Surrogate-model predictions

Task: estimate the estimated DFT-HSE06 result for a complex of a Mg substitutional on Hf and a Na substitutional on Hf in monoclinic hafnium dioxide in P21/c (remark: shallow levels aren't counted).
Answer: (3−/5−) defect level above the top of the valence band 2.46 eV

Task: estimate the ML-estimated DFT-HSE06 result for Ni on Si's site next to interstitial Be in Si2N2O in Cmc21.
Answer: pairing energy (positive = bound) for Ni_Si^{2-} + Be_i^{2+} ⇌ (Ni_Si-Be_i)^{0} 3.78 eV

Q: What does estimated DFT-HSE06 give for a complex of a Zn substitutional on Y and a Zn substitutional on Y in bixbyite yttrium(III) oxide?
A: The pairing energy (positive = bound) for neutral pair from neutral constituents is 1.11 eV.

Task: estimate the estimated DFT-r2SCAN result for Bi diffusing interstitially in cuprite dicopper oxide (+1 charge state).
Answer: migration barrier 0.48 eV

Q: What does surrogate DFT-HSE06 give for a complex of a Nb substitutional on In and a Se substitutional on O in indium gallium zinc oxide in P2/m (atomically ordered alloy)?
A: The pairing energy (positive = bound) for p-type limit, E_F = E_v is -1.38 eV.

Q: What does ML-estimated DFT-HSE06 give for a complex of Ti on a lattice site and the C interstitial in germanium?
A: The pairing energy (positive = bound) for p-type limit, E_F = E_v is 0.59 eV.

Q: What does surrogate DFT-r2SCAN give for Fe diffusing interstitially in wurtzite beryllium monoxide (+2 charge state)?
A: The migration barrier is 1.8 eV.

Q: What does ML-estimated DFT-HSE06 give for Mo migration by the vacancy mechanism in Ga2O3 in C2/m (β-phase, on Ga's site, paired with a vacancy of Ga, charge -2)?
A: The migration barrier is 2.72 eV.

Q: What does ML-predicted DFT-HSE06 give for a complex of a Ga substitutional on N and a Nb substitutional on Al in aluminium nitride?
A: The pairing energy (positive = bound) for Ga_N^{+} + Nb_Al^{2+} ⇌ (Ga_N-Nb_Al)^{3+} is -0.11 eV.

Q: What does ML-estimated DFT-HSE06 give for a complex of a Ga-on-Sb antisite and a Li substitutional on Ga in gallium(III) antimonide (remark: shallow levels aren't counted)?
A: The (−/2−) defect level above the top of the valence band is 0.17 eV.

Task: estimate the estimated DFT-HSE06 result for a complex of an Al substitutional on Hf and a Sc substitutional on Hf in zircon-type hafnium(IV) silicate.
Answer: pairing energy (positive = bound) for p-type limit, E_F = E_v 0.53 eV

Q: What does ML-estimated DFT-HSE06 give for P on Si's site next to interstitial Li in 4H-SiC in P63mc?
A: The pairing energy (positive = bound) for P_Si^{+} + Li_i^{-} ⇌ (P_Si-Li_i)^{0} is 0.97 eV.

Task: estimate the surrogate DFT-HSE06 result for Na on La's site next to interstitial Fe in rhombohedral LaAlO3 in R-3c.
Answer: pairing energy (positive = bound) for Na_La^{-} + Fe_i^{4+} ⇌ (Na_La-Fe_i)^{3+} 1.84 eV

Task: estimate the estimated DFT-HSE06 result for a complex of the Be interstitial and the Mn interstitial in elemental silicon.
Answer: pairing energy (positive = bound) for Be_i^{+} + Mn_i^{+} ⇌ (Be_i-Mn_i)^{2+} 0.83 eV

Task: estimate the surrogate DFT-HSE06 result for Zn on Zr's site next to interstitial H in monoclinic ZrO2 in P21/c.
Answer: pairing energy (positive = bound) for Zn_Zr^{+} + H_i^{+} ⇌ (Zn_Zr-H_i)^{2+} 0.33 eV

Q: What does ML-estimated DFT-HSE06 give for a complex of a Na substitutional on La and a P substitutional on La in hexagonal lanthanum(III) oxide in P-3m1?
A: The pairing energy (positive = bound) for neutral pair from neutral constituents is 6.15 eV.

Q: What does ML-estimated DFT-HSE06 give for Y on Ge's site next to interstitial F in rutile GeO2 in P42/mnm?
A: The pairing energy (positive = bound) for Y_Ge^{-} + F_i^{0} ⇌ (Y_Ge-F_i)^{-} is 0.84 eV.

Q: What does ML-predicted DFT-HSE06 give for a complex of a W substitutional on Hf and an O vacancy in hafnium zirconate in Pc (atomically ordered alloy) (remark: shallow levels aren't counted)?
A: The (2+/+) defect level above the top of the valence band is 3.49 eV.

Task: estimate the ML-estimated DFT-HSE06 result for a complex of an As substitutional on Zn and a Na substitutional on Zn in zinc monoxide.
Answer: pairing energy (positive = bound) for As_Zn^{+} + Na_Zn^{-} ⇌ (As_Zn-Na_Zn)^{0} 0.68 eV

Q: What does estimated DFT-HSE06 give for Br diffusing interstitially in orthorhombic yttrium(III) fluoride (+3 charge state)?
A: The migration barrier is 1.59 eV.

Task: estimate the ML-DFT-r2SCAN result for S migration by the interstitial mechanism in GaAs in F-43m (zinc-blende, charge +2).
Answer: migration barrier 1.17 eV

Q: What does surrogate DFT-HSE06 give for Se on N's site next to interstitial vanadium (V, which isn't a vacancy) in h-BN in P63/mmc (remark: shallow levels aren't counted)?
A: The (+/0) defect level above the top of the valence band is 3.81 eV.

Task: estimate the estimated DFT-HSE06 result for a complex of an Al substitutional on Ga and the C interstitial in gallium mononitride (remark: shallow levels aren't counted).
Answer: (0/−) defect level above the top of the valence band 2.93 eV

Q: What does ML-estimated DFT-r2SCAN give for vacancy-mediated Cr diffusion on the Ru sublattice in elemental ruthenium?
A: The migration barrier is 2.14 eV.